Estimates, from a fitted model

# ML-estimated band gap [eV]; ML-estimated volume per atom [Å³]; ML-estimated α_L [10⁻⁶/K]
C0.92N0.08, 2.1, 8.90, 8.7
H5S0.9Se0.1N [P4/nmm, no. 129], 4.7, 10.43, 28.3
EuAl2Te4, 1.9, 32.6, 14.8
MoFe(YbO3)2, 0.80, 11.73, 9.6
Mo0.87W0.13S0.28Se1.72, 1.6, 19.83, 8.8
TiCo0.67Zn0.33O3, 2.2, 10.64, 9.7
Bi1.2Sb0.8Te3, 0.15, 32.9, 15.5
BaTeP2O8, 4.5, 14.49, 14.6
Pb0.96Sn0.04Br4 [Pa-3, no. 205], 2.1, 36.0, 31.3
HfZrO3.99S0.01, 5.2, 11.62, 6.2
ScCoO3, 1.7, 9.44, 9.3
Ba2PrB2FO6, 5.4, 14.57, 13.0
Tl2.22Al0.78O4, 2.1, 13.76, 8.9
BiSCl0.97I0.03, 1.9, 25.6, 20.6
Nd3Zn2Sb3S6O5, 2.3, 19.51, 11.9
Ba3Dy2P3.7As0.3S16, 3.2, 24.9, 13.7